At the ML-r²SCAN level, HfCuF$_{6}$ [P-1] shows an n-type DOS effective mass of 15.4 mₑ.

At the ML-r²SCAN+rVV10 level, ordered Ba$_{3}$HfMgSe$_{2.5}$S$_{3.5}$ [P2$_{1}$/c] shows an n-type DOS effective mass of 1.29 mₑ.

At the ML-r²SCAN+rVV10 level, H$_{2}$Te (tellurium dihydride) [Pbcm] shows an n-type DOS effective mass of 0.96 mₑ.

According to ML-r²SCAN+rVV10, CdUH$_{2}$Cl$_{8}$ [P-1] has an n-type DOS effective mass of 15.0 mₑ.

At the ML-r²SCAN+U level, Cu$_{2}$Zn$_{2}$VHO$_{9}$ [P3m1] shows an n-type DOS effective mass of 5.0 mₑ.

At the ML-r²SCAN+rVV10 level, FrGdCdSe3 [Cmcm] shows an n-type DOS effective mass of 4.5 mₑ.

According to ML-r²SCAN, GaLiAs$_{2}$O$_{7}$ [C2] has an n-type DOS effective mass of 0.40 mₑ.

According to ML-r²SCAN+rVV10, Na$_{2}$RbBSe$_{3}$ [P2$_{1}$/m] has an n-type DOS effective mass of 2.19 mₑ.

At the ML-r²SCAN+rVV10 level, Cs3Lu2Br9 [R-3c] shows an n-type DOS effective mass of 3.5 mₑ.

According to ML-HSE06 + spin-orbit coupling, Mg2GeS3 [Imm2] has an n-type DOS effective mass of 0.90 mₑ.

According to ML-HSE06 + spin-orbit coupling, Sn$_{2}$Ag$_{4}$S$_{3}$O$_{3}$ [Pmmn] has an n-type DOS effective mass of 0.200 mₑ.

According to ML-r²SCAN, Cs2Tl2Ge3AsF15 [P-1] has an n-type DOS effective mass of 2.8 mₑ.

According to ML-r²SCAN, LiTaSb$_{4}$O$_{13}$ [P2$_{1}$2$_{1}$2$_{1}$] has an n-type DOS effective mass of 0.40 mₑ.

At the ML-r²SCAN level, BaAlB9F20 [P1] shows an n-type DOS effective mass of 1.47 mₑ.

According to ML-r²SCAN+U, Rb$_{3}$TiSc [R-3] has an n-type DOS effective mass of 1.38 mₑ.

At the ML-r²SCAN+rVV10 level, In$_{2}$LaRbCl$_{6}$ [R3] shows an n-type DOS effective mass of 21.9 mₑ.

According to ML-r²SCAN+U+rVV10, PtNa$_{3}$Cl$_{5}$ [I422] has an n-type DOS effective mass of 4.3 mₑ.

At the ML-r²SCAN+rVV10 level, Hg3MgS4 [Amm2] shows an n-type DOS effective mass of 0.100 mₑ.

According to ML-r²SCAN, Sm$_{3}$Na$_{7}$O$_{8}$ [P-1] has an n-type DOS effective mass of 0.46 mₑ.

According to ML-r²SCAN, Li$_{2}$TiF$_{6}$ (lithium hexafluorotitanate) [P4$_{2}$/mnm] has an n-type DOS effective mass of 27 mₑ.

According to ML-r²SCAN+rVV10, UTlS$_{2}$Cl [P2$_{1}$/m] has an n-type DOS effective mass of 8.6 mₑ.

According to ML-r²SCAN+U+rVV10, WRb$_{2}$Br$_{4}$F$_{2}$ [C2/m] has an n-type DOS effective mass of 12.4 mₑ.

At the ML-r²SCAN level, NiTi$_{3}$SrBaO$_{9}$ [Fmm2] shows an n-type DOS effective mass of 1.66 mₑ.

At the ML-r²SCAN+rVV10 level, In$_{16}$TlAl$_{7}$As$_{24}$ [P422] shows an n-type DOS effective mass of 0.075 mₑ.

According to ML-r²SCAN, K2NaCrCl6 [P-3m1] has an n-type DOS effective mass of 4.6 mₑ.

At the ML-r²SCAN level, Cr$_{2}$LaBi$_{3}$O$_{12}$ [C2/c] shows an n-type DOS effective mass of 6.2 mₑ.

According to ML-r²SCAN+rVV10, InGe$_{2}$AsSe$_{4}$ [P2$_{1}$] has an n-type DOS effective mass of 0.52 mₑ.

According to ML-r²SCAN+rVV10, SrAgTe [C2/c] has an n-type DOS effective mass of 0.49 mₑ.

According to ML-r²SCAN+rVV10, C$_{4}$H$_{3}$RbS$_{4}$ [Pbcm] has an n-type DOS effective mass of 4.1 mₑ.

At the ML-r²SCAN level, PuBaAs$_{2}$O$_{8}$ [C2/m] shows an n-type DOS effective mass of 15.7 mₑ.

According to ML-r²SCAN+U+rVV10, Al$_{2}$Fr$_{3}$F$_{9}$ [P6$_{3}$/mmc] has an n-type DOS effective mass of 0.44 mₑ.

According to ML-r²SCAN+rVV10, BiBr$_{2}$F [Pnna] has an n-type DOS effective mass of 1.21 mₑ.